Learned estimates of DFT results for known or invented materials.

| crystal | space group | case | method | remark | result |
|---|---|---|---|---|---|
| K₂WF₆ | #139 | - | ML-r2SCAN+U | - | formation energy -2.95 eV per atom |
| amorphous HfO₂/crystalline Ni₃Mo interface | - | - | ML-r2SCAN | a learned potential made the glass | unrelaxed work of separation 2.25 J/m² |
| TcP₃(100) (Pnma)/Ca₂SnO₄(010) (Pbam) heterointerface | - | - | ML-r2SCAN+rVV10 with HSE06 band edges | - | valence offset (film less substrate) 2.69 eV |
| InAl₂As₃ | #9 | antisite As on the Al sublattice (AsAl) | ML-HSE06 | further charges may be stable | transition level above valence band (+1/0) 1.04 eV |